# A fitted model's guesses for possibly hypothetical materials

ML-HSE06 + spin-orbit coupling run on GaSb–In0.0625Al0.9375Sb heterointerface, coherently strained to (001)-oriented In0.125Al0.875Sb (remark: this method failed a lab check) finished: conduction band step from GaSb to In0.0625Al0.9375Sb = 0.6 eV
ML-HSE06 + spin-orbit coupling run on Si0.96875Ge0.03125–Si heterointerface, coherently strained to (001)-oriented Si0.5Ge0.5 (remark: this method failed a lab check) finished: conduction band step from Si0.96875Ge0.03125 to Si = 0.0 eV
ML-HSE06 + spin-orbit coupling run on InAs0.8125P0.1875–ZnSe0.75Te0.25 heterointerface, coherently strained to (001)-oriented GaAs (remark: this method failed a lab check) finished: conduction band step from InAs0.8125P0.1875 to ZnSe0.75Te0.25 = 0.8 eV
ML-HSE06 + spin-orbit coupling run on In0.625Al0.375P–In0.125Al0.4375Ga0.4375P heterointerface, coherently strained to (001)-oriented Ge (remark: this method failed a lab check) finished: conduction band step from In0.625Al0.375P to In0.125Al0.4375Ga0.4375P = -0.3 eV
ML-HSE06 + spin-orbit coupling run on In0.6875Al0.3125P–In0.8125Ga0.1875As0.0625P0.9375 heterointerface, coherently strained to (001)-oriented GaAs (remark: this method failed a lab check) finished: conduction band step from In0.6875Al0.3125P to In0.8125Ga0.1875As0.0625P0.9375 = -0.4 eV
ML-HSE06 + spin-orbit coupling run on GaAs/GaP on GaAs(110) (remark: this method failed a lab check) finished: conduction band step from GaAs to GaP = 0.1 eV
ML-HSE06 + spin-orbit coupling run on In0.875Ga0.125As–AlAs0.6875Sb0.3125 heterointerface, coherently strained to (001)-oriented GaAs (remark: this method failed a lab check) finished: conduction band step from In0.875Ga0.125As to AlAs0.6875Sb0.3125 = 0.7 eV
ML-HSE06 + spin-orbit coupling run on In0.4375Ga0.5625As0.6875P0.3125/ZnSe on GaAs(001) (remark: this method failed a lab check) finished: conduction band step from In0.4375Ga0.5625As0.6875P0.3125 to ZnSe = 0.3 eV
ML-HSE06 + spin-orbit coupling run on AlP–Al0.625Ga0.375As0.375Sb0.625 heterointerface, coherently strained to (001)-oriented In0.5Al0.5As (remark: this method failed a lab check) finished: conduction band step from AlP to Al0.625Ga0.375As0.375Sb0.625 = 0.8 eV
ML-HSE06 + spin-orbit coupling run on In0.3125Ga0.6875As0.75Sb0.25–Al0.5625Ga0.4375As0.25Sb0.75 heterointerface, coherently strained to (001)-oriented InAs (remark: this method failed a lab check) finished: conduction band step from In0.3125Ga0.6875As0.75Sb0.25 to Al0.5625Ga0.4375As0.25Sb0.75 = 1.0 eV
ML-HSE06 + spin-orbit coupling run on Si0.875Ge0.125/Ge on Ge(110) (remark: this method failed a lab check) finished: conduction band step from Si0.875Ge0.125 to Ge = 0.4 eV
ML-HSE06 + spin-orbit coupling run on AlAs0.3125P0.6875–Si heterointerface, coherently strained to (001)-oriented GaAs0.75Sb0.25 (remark: this method failed a lab check) finished: conduction band step from AlAs0.3125P0.6875 to Si = -0.4 eV